These calculated values have been blurred a little, so none is exact

The nearest-neighbour pair of a single W atom replacing Hf and a single O interstitial in monoclinic HfO2 (P21/c) was studied in approximate HSE06 (remark: the host may rearrange around W_Hf–O_i(-4)), where its binding energy (positive if they attract) (W_Hf(-1) + O_i(-2) + e⁻ → W_Hf–O_i(-4)) equals 0.46 eV.
The Al_Si-Si_i pair in diamond cubic Si was studied in approximate HSE06 (remark: Al_Si–Si_i(+1) has rearranged away from the named sites), where its charge-neutral pair binding energy equals 2.03 eV.